Machine-learning estimates, not calculations

Im-3m K(100) on R-3 BaSnF6(01-12) was studied in ML-predicted r²SCAN+rVV10 (remark: this method failed a lab check: work of separation), where its work of separation equals 0.84 J m-2.
Within ML-predicted r²SCAN+rVV10, Ir2Si (001)/NdRhO3 (100) (remark: this method failed a lab check: work of separation) is found to have a work of separation of 2.93 J m-2.
AlTi4N3 (0001)/Yb (111) was studied in ML-predicted r²SCAN+rVV10, where its work of separation equals 2.64 J m-2.
In (001)/BiTaO4 (110) was studied in ML-predicted r²SCAN+rVV10 (remark: this method failed a lab check: work of separation), where its work of separation equals 0.79 J m-2.
Within ML-predicted r²SCAN+rVV10, P63/mmc Tb(10-11) on Fm-3m Rb2O(111) (remark: this method failed a lab check: work of separation) is found to have a work of separation of 0.86 J m-2.
Within ML-predicted r²SCAN+rVV10, R-3m PdCoO2(0001) on R-3c GaF3(0001) (remark: this method failed a lab check: work of separation) is found to have a work of separation of 2.21 J m-2.
Within ML-predicted r²SCAN+rVV10, LaZn (110)/Co2FeAl (100) is found to have a work of separation of 3.45 J m-2.
Within ML-predicted r²SCAN+rVV10, P4/mbm V3B2(100) on Pm-3m SrHg(110) is found to have a work of separation of 2.51 J m-2.
Cu (111)/ScPd3 (110) was studied in ML-predicted r²SCAN+rVV10, where its work of separation equals 3.27 J m-2.
Within ML-predicted r²SCAN+rVV10, LiPb (10-11)/Ca2SiO4 (100) (remark: this method failed a lab check: work of separation) is found to have a work of separation of 1.17 J m-2.
Within ML-predicted r²SCAN+rVV10, Sr2Nb5O9 (001)/LiCl (100) (remark: this method failed a lab check: work of separation) is found to have a work of separation of 0.85 J m-2.
Within ML-predicted r²SCAN+rVV10, Ba2HfS4 (001)/Ca2SiO4 (100) is found to have a work of separation of 0.91 J m-2.
Hf (10-11)/LaSeF (10-12) was studied in ML-predicted r²SCAN+rVV10 (remark: this method failed a lab check: work of separation), where its work of separation equals 1.95 J m-2.
Within ML-predicted r²SCAN+rVV10, YB2 (10-11)/NiSb (0001) is found to have a work of separation of 3.35 J m-2.
Within ML-predicted r²SCAN+rVV10, Ni3S2 (10-11)/BaNb7O9 (001) is found to have a work of separation of 1.32 J m-2.
Within ML-predicted r²SCAN+rVV10, RuSb2 (110)/MgH2 (110) is found to have a work of separation of 0.46 J m-2.
BeO (0001)A/MgO2H2 (0001) was studied in ML-predicted r²SCAN+rVV10, where its work of separation equals 0.69 J m-2.
CdP2 (100)/Ge2ON2 (110) was studied in ML-predicted r²SCAN+rVV10, where its work of separation equals 1.63 J m-2.
Within ML-predicted r²SCAN+rVV10, hexagonal YSi2 (11-20)/LaS (100) is found to have a work of separation of 1.21 J m-2.
ScPtSb (110)/BaF2 (110) was studied in ML-predicted r²SCAN+rVV10, where its work of separation equals 1.05 J m-2.
Within ML-predicted r²SCAN+rVV10, ZrB2 (10-11)/rhombohedral BaTiO3 (11-20) (remark: this method failed a lab check: work of separation) is found to have a work of separation of 1.61 J m-2.
Ru (10-11)/MoB2 (10-11) was studied in ML-predicted r²SCAN+rVV10, where its work of separation equals 5.48 J m-2.
Within ML-predicted r²SCAN+rVV10, Fm-3m YSe(100) on Fm-3m Pd(111) is found to have a work of separation of 3.13 J m-2.
Within ML-predicted r²SCAN+rVV10, Na2Se (111)/tetragonal PbTiO3 (100) is found to have a work of separation of 0.92 J m-2.
Within ML-predicted r²SCAN+rVV10, TaAs2 (20-1)/monoclinic Ga2O3 (100) (remark: this method failed a lab check: work of separation) is found to have a work of separation of 0.38 J m-2.
Within ML-predicted r²SCAN+rVV10, MoN (10-10)/BaSnO3 (100) (remark: this method failed a lab check: work of separation) is found to have a work of separation of 2.29 J m-2.
Pt2Si (100)/YPt3 (110) was studied in ML-predicted r²SCAN+rVV10, where its work of separation equals 4.38 J m-2.
ScNiBi (110)/hexagonal BN (0001) was studied in ML-predicted r²SCAN+rVV10, where its work of separation equals 0.36 J m-2.
Hf (0001)/Mo3B2 (100) was studied in ML-predicted r²SCAN+rVV10, where its work of separation equals 4.97 J m-2.
ErAs (100)/Au (111) was studied in ML-predicted r²SCAN+rVV10, where its work of separation equals 1.7 J m-2.
Within ML-predicted r²SCAN+rVV10, Pt (111)/MgTe (11-20) (remark: this method failed a lab check: work of separation) is found to have a work of separation of 1.73 J m-2.
Within ML-predicted r²SCAN+rVV10, PdCoO2 (0001)/AgGaTe2 (101) (remark: this method failed a lab check: work of separation) is found to have a work of separation of 2.65 J m-2.